# Values estimated by a neural network

Compound	Space group	Case	Theory	Remark	Result
Fm-3m BaO(100) on Fm-3m BaF2(111)	-	-	ML-r2SCAN+rVV10 with HSE06 band edges	-	valence offset (film less substrate) 4.58 eV
cesium samarium zinc telluride (CsSmZnTe3)	Cmcm, orthorhombic	(0 1 0) face	ML-r2SCAN+rVV10	4f levels left out	ionization potential 2.99 eV
magnesium molybdenum nitride (Mg3MoN4)	Pmn21, orthorhombic	oxygen atom occupying a nitrogen lattice site (ON)	ML-r2SCAN with HSE06 band edges	further charges may be stable	transition level above valence band (+1/0) 3.33 eV
In2Si2O7/InP interface	-	-	ML-r2SCAN with hybrid band edges	a learned potential made the glass; this method failed a lab check	electron barrier 0.99 eV
scandium zirconium nitride (Sc3Zr3N4)	Pmmn, orthorhombic	-	ML-r2SCAN meta-GGA	-	formation energy -1.67 eV/atom
Ta2Ni on H-terminated diamond(110)	-	-	ML-r2SCAN meta-GGA	-	interface energy 1.80 J/m²
InSbTe	P4/nmm, tetragonal	-	ML-HSE06 hybrid DFT	-	predicted band gap 0.00 eV
Be2Si2AsP3	C2	-	ML-r2SCAN meta-GGA	-	formation energy -0.41 eV/atom